{"compound": "La2Au8Sn", "space_group": "Amm2", "method": "ML-r2SCAN", "states at the Fermi level [per eV per atom]": 0.373}
{"compound": "TiCr2Cu6Bi2S12", "space_group": "Pmmm", "method": "ML-r2SCAN", "states at the Fermi level [per eV per atom]": 0.279}
{"compound": "Mn4SiNiPtSe9", "space_group": "P4mm", "method": "ML-r2SCAN", "states at the Fermi level [per eV per atom]": 0.234}
{"compound": "TiCuAu2", "space_group": "P4/nmm", "method": "ML-r2SCAN", "states at the Fermi level [per eV per atom]": 0.517}
{"compound": "TiV2Ga", "space_group": "Cmcm", "method": "ML-r2SCAN", "states at the Fermi level [per eV per atom]": 0.84}
{"compound": "Sn2MoMn3", "space_group": "P4/mmm", "method": "ML-r2SCAN", "states at the Fermi level [per eV per atom]": 0.541}
{"compound": "InGe5", "space_group": "Cmmm", "method": "ML-r2SCAN", "states at the Fermi level [per eV per atom]": 0.303}
{"compound": "Ti2CrB2", "space_group": "P4/mbm", "method": "ML-r2SCAN", "states at the Fermi level [per eV per atom]": 0.428}
{"compound": "YAgRh2", "space_group": "Cmcm", "method": "ML-r2SCAN", "states at the Fermi level [per eV per atom]": 0.692}
{"compound": "Al2GaNi5PPd3", "space_group": "I4/mmm", "method": "ML-r2SCAN", "states at the Fermi level [per eV per atom]": 0.395}
{"compound": "LiMgNiSb", "space_group": "F-43m", "method": "ML-r2SCAN", "states at the Fermi level [per eV per atom]": 0.139}
{"compound": "MgTiRuRh", "space_group": "F-43m", "method": "ML-r2SCAN", "states at the Fermi level [per eV per atom]": 0.636}
{"compound": "La2Zn7Au7", "space_group": "Cm", "method": "ML-r2SCAN", "states at the Fermi level [per eV per atom]": 0.391}
{"compound": "Sc2Pd2In", "space_group": "P4/mbm", "method": "ML-r2SCAN", "states at the Fermi level [per eV per atom]": 0.578}
{"compound": "La4Mg3Sn2Bi3Pd8", "space_group": "Imm2", "method": "ML-r2SCAN", "states at the Fermi level [per eV per atom]": 0.371}
{"compound": "ScMn2As3", "space_group": "Pmc21", "method": "ML-r2SCAN", "states at the Fermi level [per eV per atom]": 0.320}
{"compound": "La3RhC4", "space_group": "C2/m", "method": "ML-r2SCAN", "states at the Fermi level [per eV per atom]": 0.239}
{"compound": "ScMnAl5", "space_group": "P4/mmm", "method": "ML-r2SCAN", "states at the Fermi level [per eV per atom]": 0.364}
{"compound": "Zr4Os3Ir", "space_group": "Pmmm", "method": "ML-r2SCAN", "states at the Fermi level [per eV per atom]": 0.400}
{"compound": "Y2Ni8Sn3Te9", "space_group": "I-42m", "method": "ML-r2SCAN", "states at the Fermi level [per eV per atom]": 0.431}
{"compound": "Sr8Sb5PbS4", "space_group": "C2/m", "method": "ML-r2SCAN+rVV10", "states at the Fermi level [per eV per atom]": 0.161}
{"compound": "In3Ni8Sn", "space_group": "P3m1", "method": "ML-r2SCAN", "states at the Fermi level [per eV per atom]": 0.71}
{"compound": "GaPd3Mg", "space_group": "C2/c", "method": "ML-r2SCAN", "states at the Fermi level [per eV per atom]": 0.329}
{"compound": "YAsS", "space_group": "P4/nmm", "method": "ML-r2SCAN", "states at the Fermi level [per eV per atom]": 0.097}